YAs/4H-SiC(0001) interface
functional: ML-r2SCAN with HSE06 band edges
remark: this method failed a lab check
electron barrier: 1.62 eV

SrSi/AlGaN₂(0001̄) interface
functional: ML-r2SCAN with HSE06 band edges
remark: this method failed a lab check
electron barrier: 2.26 eV

Ni₅Ga₃/CdTe(110) interface
functional: ML-r2SCAN with HSE06 band edges
remark: this method failed a lab check
electron barrier: 0.11 eV

VNi₂Ga/InAlP₂(001) interface
functional: ML-r2SCAN with HSE06 band edges
remark: this method failed a lab check
electron barrier: 0.95 eV